## amorphous Te-In-Se (30 at.% In and 13 at.% Se, balance Te)
ML-r²SCAN results
remark: a learned potential made the glass
dielectric constant κ (static): 24.3

## ZrCu<sub>8</sub>Zn<sub>3</sub> (space group R3m), (0001) surface
ML-RPBE results
CO adsorption energy (RPBE): -0.80 eV

## interface of In<sub>0.3125</sub>Al<sub>0.6875</sub>As<sub>0.5</sub>P<sub>0.5</sub> with GaSb<sub>0.25</sub>As<sub>0.75</sub>, coherently strained to (110)-oriented Si<sub>0.96</sub>Ge<sub>0.04</sub>
ML-HSE06 with spin–orbit coupling results
remark: this method failed a lab check
valence band offset ΔE<sub>v</sub> (positive if lower in GaAs<sub>0.75</sub>Sb<sub>0.25</sub>): -0.96 eV

## amorphous Sc<sub>20.4</sub>W<sub>15.4</sub>O<sub>38.5</sub>N<sub>25.7</sub>
ML-r²SCAN results
remark: a learned potential made the glass
dielectric constant κ (static): 21.0

## CaF<sub>2</sub> (calcium fluoride) (space group P4<sub>2</sub>/mnm), (101) surface, from the bulk band edges
ML-HSE06 results
VBM depth below vacuum: 9.47 eV

## ML bismuth oxychloride in contact with aluminum(100)
ML-r2SCAN+rVV10 with HSE06 band edges results
remark: this method failed a lab check
Schottky barrier Φ<sub>n</sub>: -0.20 eV

## Rb<sub>2</sub>Na<sub>3</sub>CuAs<sub>2</sub> (space group P6<sub>3</sub>/mmc)
ML-r²SCAN results
isotopically pure average lattice thermal conductivity at 300 K (r2SCAN, BTE): 1.01 W/mK

## Rb2YInSe4 (space group P2/c)
ML-r²SCAN results
formation energy per atom: -1.52 eV/atom

## Ir (iridium) (space group Fm-3m), dilute La dopant
ML-r²SCAN results
dissolution energy from the elemental solute: 1.77 eV

## Cd23HgSi8O40 (space group P4)
ML-r²SCAN results
bulk modulus B: 127 GPa

## Ti4Al3V9Cr2 (space group F-43m), neutral V vacancy, V-rich
ML-r²SCAN results
defect formation energy: 1.53 eV

## amorphous Ti<sub>19.4</sub>P<sub>12.4</sub>O<sub>64.8</sub>N<sub>3.4</sub>
ML-r2SCAN+rVV10 results
remark: a learned potential made the glass
elastic modulus: 85 GPa

## KAu2Mg3 (space group P6/mmm), neutral K vacancy, K-rich
ML-r²SCAN results
defect formation energy: 1.33 eV

## ordered Ba<sub>0.5</sub>Sr<sub>1.5</sub>InO<sub>3</sub>Cl (space group P2<sub>1</sub>)
ML-r2SCAN+rVV10 results
conduction-band effective mass: 0.42 m0

## La<sub>6</sub>Zr<sub>16</sub>N (space group Im-3m), v<sub>N</sub><sup>×</sup> center, in the nitrogen-rich limit
ML-r²SCAN results
defect formation energy: 3.91 eV

## PrAuCu<sub>2</sub> (space group R-3m), (0001) surface
ML-RPBE results
hydrogen adsorption energy calculated with the RPBE functional: -0.41 eV

## largely disordered Lu<sub>3</sub>Nb gate on a-SiO<sub>2</sub>
ML-r²SCAN results
remark: a learned potential made the glass; this method failed a lab check
effective work function (EWF): 3.23 eV

## ordered W<sub>0.5</sub>Mo<sub>0.5</sub>S<sub>2</sub> (space group Cmm2), F<sub>S</sub> center, in the growth limit that most favours this defect
ML-r2SCAN+rVV10 with HSE06 band edges results
remark: further charges may be stable
defect formation energy at mid-gap: 1.46 eV

## amorphous Mo77Si14Sr9 oxynitride with 47% N
ML-r2SCAN+rVV10 results
remark: a learned potential made the glass
elastic modulus: 110 GPa

## Rb2Li3FeO4 (space group P21/c)
ML-r2SCAN+U results
remark: without LO-TO splitting
highest-frequency Γ mode without LO–TO splitting: 687 cm⁻¹

## CrMn6Co5 (space group Cmmm)
ML-r²SCAN results
bulk modulus B: 164 GPa

## Sr<sub>6</sub>Pd<sub>2</sub>N (space group P2<sub>1</sub>/c), (010) surface
ML-RPBE results
oxygen adsorption energy calculated with the RPBE functional: -2.14 eV

## crystalline Cr<sub>3</sub>Mo gate on a-Al<sub>2</sub>O<sub>3</sub>, with 2 interfacial O atoms per nm²
ML-r²SCAN results
remark: a learned potential made the glass; this method failed a lab check
effective work function (EWF): 4.19 eV

## UCu<sub>2</sub>Si<sub>2</sub> (space group I4/mmm)
ML-r²SCAN results
formation energy per atom: -0.41 eV/atom

## PbCd<sub>3</sub>Se<sub>4</sub> (space group I-42m), Fe<sub>Cd</sub> center
ML-r2SCAN+rVV10 with HSE06 band edges results
remark: further charges may be stable
(1+/0) thermodynamic transition level above the valence band edge: 0.41 eV

## amorphous Al-Sr-Zr-O (cation ratio Al:Sr:Zr = 80:14:6)
ML-r2SCAN+rVV10 results
remark: a learned potential made the glass
density ρ: 3.47 g cm⁻³

## MgS0.375Te0.625/CdS0.75Te0.25 on GaSb(110)
ML-HSE06 with spin–orbit coupling results
remark: this method failed a lab check
conduction band offset ΔE<sub>c</sub> (positive if lower in MgS<sub>0.375</sub>Te<sub>0.625</sub>): -1.35 eV

## Rb<sub>3</sub>BiS<sub>3</sub> (space group P2<sub>1</sub>/c)
ML-r2SCAN+rVV10 results
bulk modulus B: 16.2 GPa

## amorphous Te-Ga-Se-In (27 at.% Ga, 17 at.% Se and 5 at.% In, balance Te)
ML-r2SCAN with HSE06's shift results
remark: a learned potential made the glass; this method failed a lab check
estimated E<sub>Tauc</sub>: 0.90 eV

## Cs<sub>3</sub>Ti<sub>4</sub>Mn<sub>2</sub>Fe<sub>20</sub>Te<sub>21</sub> (space group I4/mmm)
ML-HSE06 results
estimated band gap: 0.00 eV

## CaLaPd<sub>5</sub>As<sub>2</sub> (space group P4/mmm)
ML-r²SCAN results
estimated band gap: 0.00 eV

## Rb<sub>4</sub>HfO<sub>4</sub> (space group P-1)
ML-r²SCAN results
estimated band gap: 3.18 eV